Calculated results with some random noise added

{"compound": "α-quartz SiO2", "system": "complex of one As atom in place of a host Si atom and F on the O sublattice at nearest-neighbour separation", "method": "approximate HSE06", "binding energy (positive if they attract) (Fermi level at the conduction band's bottom) [eV]": 0.85}
{"compound": "monoclinic HfO2", "system": "S occupying one O site with a single O interstitial as its nearest neighbour", "method": "approximate HSE06", "remark": "S_O–O_i(0) has rearranged away from the named sites", "binding energy in the neutral charge state [eV]": 1.82}
{"compound": "α-Al2O3", "system": "C on the Al sublattice immediately neighbouring one C atom in place of a host O atom", "method": "approximate HSE06", "remark": "the host may rearrange around C_Al–C_O(+7); C_Al–C_O(+7) may not be converged; C_O(+6) may not be converged; a level of C_Al–C_O may be missing", "binding energy (attraction positive) for C_Al(+1) + C_O(+6) → C_Al–C_O(+7) [eV]": 0.84}
{"compound": "wurtzite GaN", "system": "complex of arsenic at a nitrogen site and an extra, interstitial gallium atom", "method": "approximate HSE06", "binding energy of the neutral pair [eV]": 0.07}